Machine-learning estimates, not calculations

surrogate HSE06 run on rhombohedral LaAlO3 (space group R-3c), Be on La's site next to Ga on Al's site (remark: shallow levels aren't counted) finished: position of the +3/+2 level above the VBM = 0.09 eV
ML-predicted HSE06 run on germanium, Ba occupying one Ge site with Si occupying one Ge site as its nearest neighbour (remark: shallow levels aren't counted) finished: position of the 0/-1 level above the VBM = 0.61 eV
estimated HSE06 run on baddeleyite (ZrO2), complex of Ga in place of one Zr atom and K in place of one Zr atom (remark: shallow levels aren't counted) finished: 0/-1 level relative to the VBM = 1.26 eV
surrogate HSE06 run on 2H-AlN, Na on Al's site next to Sn on Al's site (remark: shallow levels aren't counted) finished: energy of the 0/-1 transition above the valence band top = 1.28 eV
ML-estimated HSE06 run on A-La2O3, gallium atom occupying an oxygen site next to a V_O vacancy (remark: shallow levels aren't counted) finished: E(-4/-5) − E_VBM = 5.3 eV
ML-HSE06 run on cubic GaSb, F_Sb-Ti_Ga pair (remark: shallow levels aren't counted) finished: position of the +1/-1 level above the VBM = 0.41 eV
ML-HSE06 run on monoclinic HfO2, Hf vacancy next to a Co interstitial (remark: shallow levels aren't counted) finished: ε(+1/0) referenced to the valence band edge = 1.67 eV
estimated HSE06 run on bixbyite In2O3, Cu_In-F_O complex (remark: shallow levels aren't counted) finished: thermodynamic 0/-1 level above the valence band = 1.43 eV
ML-estimated HSE06 run on rutile TiO₂ (space group P4₂/mnm), complex formed by vanadium in an interstitial position and substitutional Nb on the Ti site (remark: shallow levels aren't counted) finished: transition level above valence band (+2/+1) = 2.93 eV
ML-predicted HSE06 run on wurtzite GaN (space group P63mc), nearest-neighbor pair of a Si atom occupying a N site and P on the Ga site (remark: shallow levels aren't counted) finished: location of ε(+3/+2) above the valence band edge = 0.17 eV
ML-estimated HSE06 run on alpha-quartz SiO2 (space group P3221), nearest-neighbor pair of selenium replacing an oxygen atom and a gallium atom occupying a silicon site (remark: shallow levels aren't counted) finished: +3/+1 charge-state transition energy above the VBM = 0.91 eV
estimated HSE06 run on 3C-GaP, Ge_Ga-Hf_Ga complex (remark: shallow levels aren't counted) finished: +1/0 level relative to the VBM = 2.2 eV
estimated HSE06 run on 4H-SiC, substitutional Fe on the C site immediately neighbouring P at a site normally held by C (remark: shallow levels aren't counted) finished: thermodynamic charge transition level (+2/+1) from the valence band = 0.97 eV
ML-estimated HSE06 run on zircon, ZrSiO4, extra, interstitial Na atom beside substitutional P on the Si sublattice (remark: shallow levels aren't counted) finished: transition level above valence band (+2/0) = 4.91 eV
estimated HSE06 run on bulk 2H-WSe2, nearest-neighbor pair of Si on the W site and Fe in place of one W atom (remark: shallow levels aren't counted) finished: transition level above valence band (0/-1) = 0.45 eV
estimated HSE06 run on HfZrO4 (space group Pc), first-neighbour pair formed by one Li atom in place of a host Zr atom and substitutional K on the Hf site, an ordered alloy (remark: shallow levels aren't counted) finished: location of ε(-2/-4) above the valence band edge = 2.07 eV
ML-estimated HSE06 run on β-Ga2O3 (space group C2/m), P on O's site next to Te on O's site (remark: shallow levels aren't counted) finished: E(+3/+1) − E_VBM = 1.8 eV
estimated HSE06 run on CaF2 (space group Fm-3m), substitutional Sr on the Ca sublattice beside a La_Ca substitution (remark: shallow levels aren't counted) finished: transition level above valence band (+2/+1) = 0.39 eV
estimated HSE06 run on wurtzite ZnO (space group P63mc), As on O's site next to Te on O's site (remark: shallow levels aren't counted) finished: ε(+2/+1) − E_V = 0.59 eV
estimated HSE06 run on zircon-type HfSiO4, C on O's site next to Ti on Hf's site (remark: shallow levels aren't counted) finished: transition level above valence band (+1/0) = 3.1 eV
estimated HSE06 run on zinc-blende ZnS, first-neighbour pair formed by the Li_i defect and the C_S substitutional defect (remark: shallow levels aren't counted) finished: 0/-1 ionization level above the VBM = 1.1 eV
ML-HSE06 run on θ-Al2O3, Ge-on-Al substitution directly beside the W_Al substitutional defect (remark: shallow levels aren't counted) finished: location of ε(+1/0) above the valence band edge = 4.96 eV
ML-HSE06 run on beta-Si3N4, magnesium on the silicon site paired with selenium substituting for nitrogen (remark: shallow levels aren't counted) finished: ε(+1/0) − E_V = 0.69 eV
ML-estimated HSE06 run on InGaZnO4 (space group P2/m), Ca on the Ga site next to a Zn atom occupying a Ga site, an ordered alloy (remark: shallow levels aren't counted) finished: transition level above valence band (0/-1) = 0.64 eV
ML-estimated HSE06 run on 2H-MoS2 (space group P63/mmc), O_i interstitial beside indium replacing a molybdenum atom (remark: shallow levels aren't counted) finished: -1/-2 ionization level above the VBM = 0.57 eV
ML-estimated HSE06 run on wurtzite BeO, nearest-neighbor pair of an extra, interstitial Fe atom and Sr on the Be site (remark: shallow levels aren't counted) finished: transition level above valence band (+3/+2) = 1.55 eV
ML-HSE06 run on sphalerite ZnTe, interstitial C next to interstitial Cr (remark: shallow levels aren't counted) finished: +1/0 level relative to the VBM = 0.75 eV
estimated HSE06 run on 2H-WS2, extra Mn atom between lattice sites immediately neighbouring a single Be interstitial (remark: shallow levels aren't counted) finished: E(+2/+1) − E_VBM = 0.54 eV
ML-HSE06 run on tetragonal SrTiO3, C atom occupying a Sr site next to Mo substituting for Sr (remark: shallow levels aren't counted) finished: transition level above valence band (-1/-2) = 3.16 eV
ML-predicted HSE06 run on rutile SnO2 (space group P42/mnm), single Te atom replacing O and a single Te atom replacing O side by side (remark: shallow levels aren't counted) finished: transition level above valence band (+4/+2) = 0.84 eV